Estimated by a model fitted to DFT

Ti₆O(0001) (P3̄1c) deposited on zirconium silicon selenide (001) (P4/nmm) by ML-estimated r2SCAN+rVV10 -> separation work 2.6 J/m²
ruthenium ditelluride (100) (Pa3̄) deposited on lead sulfide (100) (Fm3̄m) by ML-estimated r2SCAN+rVV10 -> separation work 0.5 J/m²
molybdenum diselenide (0001) (P6₃/mmc) deposited on palladium tetrafluoride (100) (Fdd2) by ML-estimated r2SCAN+rVV10 -> separation work 0.8 J/m²
cobalt(0001) (P6₃/mmc) deposited on Zr₂Se(010) (Pnnm) by ML-estimated r2SCAN+rVV10 -> separation work 3.6 J/m²
Pm-3m LiTl(100) on Pnma Ru2Si(100) by ML-estimated r2SCAN+rVV10 -> separation work 2.7 J/m²
thorium monoselenide (100) (Fm3̄m) deposited on ThRh₃(110) (Pm3̄m) by ML-estimated r2SCAN+rVV10 -> separation work 3.5 J/m²
P212121 BeO2H2(011) on I4/mcm Ba3TiS5(001) by ML-estimated r2SCAN+rVV10 -> separation work 0.8 J/m²
TaRu(110) (P4/mmm) deposited on lithium telluride (110) (Fm3̄m) by ML-estimated r2SCAN+rVV10 (remark: this method failed a lab check: work of separation) -> separation work 1.4 J/m²
magnesium(0001) (P6₃/mmc) deposited on molybdenum ditelluride (0001) (P6₃/mmc) by ML-estimated r2SCAN+rVV10 (remark: this method failed a lab check: work of separation) -> separation work 0.4 J/m²
hafnium monosilicide (210) (FeB type)–rhodium(001) interface by ML-estimated r2SCAN+rVV10 (remark: this method has passed no lab check, and failed one on pairs that react) -> ideal work of separation (W_sep) 5.3 J/m²
Nb₃Au(100) (Pm3̄n) deposited on platinum ditelluride (0001) (P3̄m1) by ML-estimated r2SCAN+rVV10 -> separation work 2.2 J/m²
P4/mmm TaRu(110) on Pm-3m SmRh(111) by ML-estimated r2SCAN+rVV10 -> separation work 3.9 J/m²
Be(0001) on TaN-ended Ta2N(11−21) (ε-Fe2N structure) by ML-estimated r2SCAN+rVV10 (remark: this method has passed no lab check, and failed one on pairs that react) -> ideal work of separation (W_sep) 3.7 J/m²
Imma BaAg2(011) on Pnma K2SO4(100) by ML-estimated r2SCAN+rVV10 (remark: this method failed a lab check: work of separation) -> separation work 0.7 J/m²
Pm-3m TbHg(110) on Fd-3m Ge(100) by ML-estimated r2SCAN+rVV10 (remark: this method failed a lab check: work of separation) -> separation work 2.1 J/m²
titanium disilicide (111) (Fddd) deposited on Ag₃Sn(100) (Pmmn) by ML-estimated r2SCAN+rVV10 -> separation work 1.5 J/m²